Estimates for ideal, clean interfaces

* cubic CoSi$_2$(110)/orthorhombic Ta$_5$B$_6$(010) stack: ML-estimated r2SCAN+rVV10 separation work 4.59 J/m²
* orthorhombic TiB(001)/hexagonal ZrB$_2$(10$\bar{1}$1) stack: ML-estimated r2SCAN+rVV10 separation work 3.76 J/m²
* cubic TiRu(100)/cubic CaSe(100) stack: ML-estimated r2SCAN+rVV10 (remark: this method failed a lab check: work of separation) separation work 1.68 J/m²
* I4/mmm TiAl3(112) on P42/n Nb3Si(100): ML-estimated r2SCAN+rVV10 separation work 3.67 J/m²
* monoclinic Pd$_5$B$_2$(100)/hexagonal ZnO(11$\bar{2}$0) stack: ML-estimated r2SCAN+rVV10 (remark: this method failed a lab check: work of separation) separation work 1.65 J/m²
* orthorhombic YGe(001)/tetragonal ZrS(001) stack: ML-estimated r2SCAN+rVV10 separation work 0.95 J/m²
* orthorhombic Nb$_3$B$_4$(001)/monoclinic LaNbO$_4$(010) stack: ML-estimated r2SCAN+rVV10 (remark: this method failed a lab check: work of separation) separation work 1.58 J/m²
* orthorhombic Cu$_3$Al(100)/cubic ScAl$_3$(111) stack: ML-estimated r2SCAN+rVV10 separation work 2.71 J/m²
* C2221 BaNb2O6(001) on P21/c TaON(111): ML-estimated r2SCAN+rVV10 separation work 1.76 J/m²
* cubic HfMo$_2$(110)/cubic VIr$_3$(110) stack: ML-estimated r2SCAN+rVV10 separation work 6.42 J/m²
* tetragonal NbP(001)/cubic TiW(110) [bcc (110)] stack: ML-estimated r2SCAN+rVV10 separation work 4.51 J/m²
* cubic ZrW$_2$(110)/orthorhombic Na$_2$PtO$_2$(001) stack: ML-estimated r2SCAN+rVV10 (remark: this method failed a lab check: work of separation) separation work 2.06 J/m²
* Hf(0001) on C-ended Ti3AlC(111) (antiperovskite structure): ML-estimated r2SCAN+rVV10 (remark: this method has passed no lab check, and failed one on pairs that react) ideal work of separation (W$_{sep}$) 4.7 J/m²
* Pnnm PtGe2(010) on P63/mmc RhTe(10-10): ML-estimated r2SCAN+rVV10 separation work 1.74 J/m²
* Pnnm CrB4(100) on P63/mmc Hf(0001): ML-estimated r2SCAN+rVV10 separation work 5.94 J/m²
* cubic YB$_{12}$(111)/trigonal Ti$_3$O(10$\bar{1}$0) stack: ML-estimated r2SCAN+rVV10 separation work 5.28 J/m²
* cubic TmTl(110)/tetragonal AgAlTe$_2$(110) stack: ML-estimated r2SCAN+rVV10 (remark: this method failed a lab check: work of separation) separation work 1.23 J/m²
* Fm-3m Ir(110) on Fddd RuAl2(111): ML-estimated r2SCAN+rVV10 (remark: this method failed a lab check: work of separation) separation work 5.06 J/m²
* hexagonal WC(11$\bar{2}$0)/tetragonal Ga$_2$AsP(112) [zincblende (110)] stack: ML-estimated r2SCAN+rVV10 (remark: this method failed a lab check: work of separation) separation work 2.2 J/m²
* cubic LaPd$_3$(110)/SiO$_2$(100) [P4$_1$2$_1$2] stack: ML-estimated r2SCAN+rVV10 (remark: this method failed a lab check: work of separation) separation work 2.52 J/m²
* F-43m ZnSe(110) on Cmc21 Ge2ON2(110): ML-estimated r2SCAN+rVV10 separation work 0.64 J/m²
* cubic Nb$_3$Sn(110)/HfO$_2$(010) [Pbca] stack: ML-estimated r2SCAN+rVV10 (remark: this method failed a lab check: work of separation) separation work 2.35 J/m²
* orthorhombic Pd$_3$B(010)/trigonal BaMg$_2$Bi$_2$(0001) stack: ML-estimated r2SCAN+rVV10 (remark: this method failed a lab check: work of separation) separation work 2.14 J/m²
* hexagonal AuSn(10$\bar{1}$0)/cubic LaPd$_3$(100) stack: ML-estimated r2SCAN+rVV10 separation work 2.6 J/m²
* cubic HoRh(111)/cubic TaIr$_3$(111) stack: ML-estimated r2SCAN+rVV10 separation work 4 J/m²
* P21/m HfSe3(001) on Ibam SiS2(010): ML-estimated r2SCAN+rVV10 separation work 0.21 J/m²
* monoclinic Nb$_6$C$_5$(110)/tetragonal Ta$_4$N$_5$(100) stack: ML-estimated r2SCAN+rVV10 separation work 2.84 J/m²
* TiAl(101) bonded to TaN-terminated Ta$_2$N($\bar{1}$2$\bar{1}$1): ML-estimated r2SCAN+rVV10 (remark: this method has passed no lab check, and failed one on pairs that react) ideal work of separation (W$_{sep}$) 3.89 J/m²
* cubic TiC(100)/hexagonal WB$_2$(0001) stack: ML-estimated r2SCAN+rVV10 separation work 4.77 J/m²
* cubic Fe(110)/tetragonal Ta$_2$Ni(211) stack: ML-estimated r2SCAN+rVV10 separation work 4.99 J/m²
* cubic Co$_2$FeAl(100)/hexagonal Mg(0001) stack: ML-estimated r2SCAN+rVV10 separation work 3.03 J/m²
* trigonal Ag$_2$F(01$\bar{1}$1)/cubic SiGe(110) stack: ML-estimated r2SCAN+rVV10 (remark: this method failed a lab check: work of separation) separation work 1.83 J/m²